H₆Si₂O in No. 19 | ML-DFT-HSE06 | predicted band-gap energy 6.8 eV
RbCdVCl₆ in No. 194 | ML-DFT-HSE06 | predicted band-gap energy 3.0 eV
CsPt₄Al₄ in No. 97 | ML-DFT-HSE06 | predicted band-gap energy 0.0 eV
Ag₂InBTe₄ in No. 31 | ML-DFT-HSE06 | predicted band-gap energy 1.1 eV
Nd4SbTe3 in Cmmm | ML-DFT-HSE06 (remark: 4f levels left out) | predicted band-gap energy 0.0 eV
LaMg₂TaN₄ in No. 152 | ML-DFT-HSE06 | predicted band-gap energy 3.6 eV
Ir₂O₃F in No. 166 | ML-DFT-HSE06 | predicted band-gap energy 0.0 eV
Tb3Nb5SbSe7 in P21/m | ML-DFT-HSE06 (remark: 4f levels left out) | predicted band-gap energy 0.0 eV